# Approximate values from a learned model for materials that may not exist (not calculations)

MnSb2O6 [P-31m] by ML-r²SCAN+U and HSE06 => ε_inf 3.68